crystal	method	remark	electron barrier [eV]
amorphous Si0.9Ga0.1O1.95 on top of ML WS2	ML-r²SCAN with hybrid band edges	a learned potential made the glass; this method failed a lab check	2.29
amorphous Hf2Y2O7 on top of 4H-SiC	ML-r²SCAN with hybrid band edges	a learned potential made the glass; this method failed a lab check	0.49
amorphous Y0.8Pr0.2O1.5 on top of 4H-SiC	ML-r²SCAN with hybrid band edges	a learned potential made the glass; this method failed a lab check; 4f levels left out	-0.15
amorphous Y0.7Al0.3O0.91N0.39 on top of GaN	ML-r²SCAN with hybrid band edges	a learned potential made the glass; this method failed a lab check	1.18
amorphous Ba0.9B0.1O1.05 on top of GaN	ML-r²SCAN with hybrid band edges	a learned potential made the glass; this method failed a lab check	0.86
amorphous Ga0.9Nb0.1O1.6 on top of ML WS2	ML-r²SCAN with hybrid band edges	a learned potential made the glass; this method failed a lab check	0.01
amorphous Sr0.5Ti0.5O0.91N0.39 on top of GaN	ML-r²SCAN with hybrid band edges	a learned potential made the glass; this method failed a lab check	1.31
amorphous Ta0.9Ho0.1O2.4 on GaN	ML-r²SCAN with hybrid band edges	a learned potential made the glass; this method failed a lab check; 4f levels left out	1.34
amorphous Al2Sn2O7 on top of ML WSe2	ML-r²SCAN with hybrid band edges	a learned potential made the glass; this method failed a lab check	-1.07
amorphous Tm0.9Hf0.1O1.55 on top of GaN	ML-r²SCAN with hybrid band edges	a learned potential made the glass; this method failed a lab check; 4f levels left out	1.43
amorphous Lu0.7Al0.3O1.5 on top of 4H-SiC	ML-r²SCAN with hybrid band edges	a learned potential made the glass; this method failed a lab check	0.45
amorphous Mg0.9Sm0.1O1.05 on top of SiGe3	ML-r²SCAN with hybrid band edges	a learned potential made the glass; this method failed a lab check; 4f levels left out	2.09